Surrogate-model predictions

Calculations on I4/mmm Pa(110) on Pm-3m YMg(110) with ML-estimated r2SCAN+rVV10 yield a W_sep of 2.4 J m⁻².

With ML-estimated r2SCAN+rVV10, we obtain for fcc Ag(111) on a hexagonal PdTe(0001) substrate a W_sep of 1.9 J m⁻².

Calculations on the Tl(0001)–N-terminated Ta2N(11−21) interface with ML-estimated r2SCAN+rVV10 (remark: this method has passed no lab check, and failed one on pairs that react) yield a W_sep of 0.9 J m⁻².

Calculations on TaN(10-10) (P-6m2) on a monoclinic Gd3BiO3(20-1) substrate with ML-estimated r2SCAN+rVV10 (remark: this method failed a lab check: work of separation) yield a W_sep of 1.7 J m⁻².

With ML-estimated r2SCAN+rVV10, we obtain for tetragonal FeNi(101) on a bcc Mo(110) substrate a W_sep of 5 J m⁻².

With ML-estimated r2SCAN+rVV10, we obtain for orthorhombic YCuS2(100) on a trigonal Pr2O2S(01-11) substrate a W_sep of 0.7 J m⁻².

With ML-estimated r2SCAN+rVV10, we obtain for fcc Ag(100) on a monoclinic CuNbO3(110) substrate (remark: this method failed a lab check: work of separation) a W_sep of 1 J m⁻².

With ML-estimated r2SCAN+rVV10, we obtain for cubic MgAu(110) on a L10 NbIr(110) substrate a W_sep of 3 J m⁻².

Calculations on hexagonal Ni3N(0001) on a Td-WTe2(001) substrate with ML-estimated r2SCAN+rVV10 yield a W_sep of 1.7 J m⁻².

With ML-estimated r2SCAN+rVV10, we obtain for Pm-3m FeRh(110) on P63/mmc Ti3SiC2(0001) a W_sep of 4.3 J m⁻².

With ML-estimated r2SCAN+rVV10, we obtain for Pnma Ru2Si(010) on I4/m Zr5Te4(110) a W_sep of 2 J m⁻².

With ML-estimated r2SCAN+rVV10, we obtain for TiSi2(001) (Fddd) on a trigonal SrMg2Sb2(0001) substrate (remark: this method failed a lab check: work of separation) a W_sep of 1.6 J m⁻².